1. half-Heusler LiMgAs, Se replacing As: ML-HSE06 hybrid DFT (remark: further charges may be stable) (0/-) acceptor level above the valence band 2.23 eV
2. monoclinic V₆Cr₂Al (space group C2/m): ML-r2SCAN meta-GGA estimated energy gap 0.00 eV
3. glassy La–As–Se (16 at.% La, 35 at.% As and 49 at.% Se): ML-r2SCAN meta-GGA (remark: a learned potential made the glass) DC dielectric constant 17.4
4. Sr2HgAsN (space group P21/m), (20-1) surface, from the bulk band edges: ML-r2SCAN meta-GGA ionization energy 3.17 eV
5. Ni₂In₃ on Si (100), with Zn segregation: ML-r2SCAN with HSE06 band edges (remark: this method failed a lab check) φ_Bn 0.56 eV
6. Pt(001) on NbC(110) (rock salt structure): ML-r2SCAN+rVV10 (remark: this method failed a lab check) ideal work of separation 4.71 J m-2
7. YPb₃ on 6H-SiC (0001): ML-r2SCAN with HSE06 band edges (remark: this method failed a lab check) φ_Bn 1.11 eV
8. orthorhombic Hg₃CdS₄ (space group Pmn2₁), F replacing S, growth conditions giving the lowest defect formation energy: ML-r2SCAN+rVV10 with HSE06 band edges (remark: further charges may be stable) midgap formation energy 0.39 eV
9. amorphous Al86Zr14 oxide: ML-r2SCAN with HSE06's shift (remark: a learned potential made the glass; this method failed a lab check) estimated optical band gap (Tauc) 5.63 eV
10. amorphous Si71Y29 oxynitride with 36% N: ML-r2SCAN meta-GGA (remark: a learned potential made the glass) estimated energy gap including band tails 3.58 eV
11. cubic Li₇Ge (space group Fm3̄m): ML-r2SCAN meta-GGA intrinsic resistivity at 300 K 25.4 micro-ohm cm
12. tetragonal La₄Cd₁₂Se₉S₉ (space group P4̄m2): ML-G0W0 with spin-orbit coupling estimated energy gap 2.22 eV
13. amorphous Ga0.9Al0.1O1.5 on Ge7Sn: ML-r2SCAN with hybrid band edges (remark: a learned potential made the glass; this method failed a lab check) CBO (Ga₀.₉Al₀.₁O₁.₅ − Ge₇Sn) 0.87 eV
14. CaZr0.75Sn0.25O3/LaAl0.75In0.25O3 on LaAl0.75In0.25O3(001): an ML model of a dielectric-dependent hybrid + spin-orbit coupling (remark: this method failed a lab check) VBO (CaZr₀.₇₅Sn₀.₂₅O₃ − LaAl₀.₇₅In₀.₂₅O₃) -0.41 eV
15. monoclinic SrCa₂LaS₄(101̄) surface (space group P2/m): an ML model of the study of adsorption in HSE06+D4 (starting from r2SCAN's structures) HSE06-D4 E_ad of H 0.20 eV
16. Ti6Mn4Cd3InCo3 (space group R3m): ML-r2SCAN, from the Fermi surface ⟨ω_p⟩ 2.29 eV